Estimates for ideal, clean interfaces

| Crystal | Method | Remark | Work of separation [J m⁻²] |
|---|---|---|---|
| film of PdSi(011) (Pnma) on Ba₂ZnN₂(110) (I4/mmm) | ML-r2SCAN+rVV10 | this method failed a lab check: work of separation | 2.05 |
| film of MoO₂(100) (P4₂/mnm) on Sr₂Ge(100) (Pnma) | ML-r2SCAN+rVV10 | this method failed a lab check: work of separation | 1.48 |
| Cmcm Pd3Te2(110) on Fd-3m Ge(111) | ML-r2SCAN+rVV10 | this method failed a lab check: work of separation | 1.8 |
| Pm-3m NiAl(110) on I4/mcm BaTe2(112) | ML-r2SCAN+rVV10 | this method failed a lab check: work of separation | 1.05 |
| P-6m2 WC(10-10) on P6/mmm MgB2(10-11) | ML-r2SCAN+rVV10 | - | 3.48 |
| film of NiTe₂(0001) (P-3m1) on Pa(101) (I4/mmm) | ML-r2SCAN+rVV10 | - | 2.37 |
| Li(110)/V-terminated V₃Si(001) (A15 structure) stack | ML-r2SCAN+rVV10 | this method has passed no lab check, and failed one on pairs that react | 1.97 |
| CuPd(110) on TiB(101) (FeB structure) | ML-r2SCAN+rVV10 | this method has passed no lab check, and failed one on pairs that react | 3.66 |
| film of AgYTe₂(100) (P-42₁m) on BP(100) (F-43m) | ML-r2SCAN+rVV10 | - | 1.47 |
| Pd(001)/TiAl-terminated Ti₃AlN(111) (antiperovskite structure) stack | ML-r2SCAN+rVV10 | this method has passed no lab check, and failed one on pairs that react | 5.22 |
| film of TaIr₃(100) (Pm-3m) on In(001) (I4/mmm) | ML-r2SCAN+rVV10 | - | 3.02 |
| Ta(110) on YB2(10−11) (aluminium diboride structure) | ML-r2SCAN+rVV10 | this method has passed no lab check, and failed one on pairs that react | 3.41 |
| In(101)/TiC(001) (rock salt structure) stack | ML-r2SCAN+rVV10 | this method has passed no lab check, and failed one on pairs that react | 1.45 |
| film of W₂C(010) (Pbcn) on Mo₃Te₄(10-11) (R-3) | ML-r2SCAN+rVV10 | - | 2.36 |
| film of NbC(100) (Fm-3m) on BN(0001) (P6₃/mmc) | ML-r2SCAN+rVV10 | this method failed a lab check: work of separation | 0.45 |
| film of CaI₂(0001) (P-3m1) on Se(10-10) (P3₁21) | ML-r2SCAN+rVV10 | - | 0.16 |
| film of Ba₃SnO(110) (Pm-3m) on NdTe(100) (Fm-3m) | ML-r2SCAN+rVV10 | - | 0.59 |
| film of LaSe(100) (Fm-3m) on LaZn₅(10-10) (P6/mmm) | ML-r2SCAN+rVV10 | - | 1.35 |
| film of Ti₃O(0001) (P-31c) on TaO₂(100) (P4₂/mnm) | ML-r2SCAN+rVV10 | - | 4.45 |
| Pmn21 Ag3PS4(010) on Fm-3m K2O(111) | ML-r2SCAN+rVV10 | - | 0.38 |
| film of Al(111) (Fm-3m) on Ca₃BiN(110) (Pm-3m) | ML-r2SCAN+rVV10 | this method failed a lab check: work of separation | 0.86 |
| film of Nb₃Pt(110) (Pm-3n) on InBr(110) (Cmcm) | ML-r2SCAN+rVV10 | this method failed a lab check: work of separation | 2.15 |
| film of Ag(110) (Fm-3m) on Ag₃AsS₃(11-20) (R3c) | ML-r2SCAN+rVV10 | this method failed a lab check: work of separation | 1.26 |
| Pb(111)/Ga-terminated Ti₂GaC(0001) (211 MAX structure) stack | ML-r2SCAN+rVV10 | this method has passed no lab check, and failed one on pairs that react | 1.29 |
| film of BaMoO₃(110) (Pm-3m) on Nb₃S₄(11-20) (P6₃/m) | ML-r2SCAN+rVV10 | - | 1.01 |
| film of Ta₃AlC₂(0001) (P6₃/mmc) on HfN(100) (Fm-3m) | ML-r2SCAN+rVV10 | - | 2.91 |
| film of Hf(10-10) (P6₃/mmc) on Ti(0001) (P6₃/mmc) | ML-r2SCAN+rVV10 | - | 4.02 |
| film of Pd₃S(001) (Cmcm) on LaAlO₃(11-20) (R-3c) | ML-r2SCAN+rVV10 | this method failed a lab check: work of separation | 1.54 |
| film of BiFeO₃(11-20) (R3c) on RuSb₂(110) (Pnnm) | ML-r2SCAN+rVV10 | - | 0.92 |
| film of WN(0001) (P-6m2) on Li(111) (Im-3m) | ML-r2SCAN+rVV10 | - | 4.85 |
| film of LaS(100) (Fm-3m) on LiCl(100) (Fm-3m) | ML-r2SCAN+rVV10 | this method failed a lab check: work of separation | 0.46 |
| film of YGa₂(0001) (P6/mmm) on MgI₂(0001) (P-3m1) | ML-r2SCAN+rVV10 | this method failed a lab check: work of separation | 0.5 |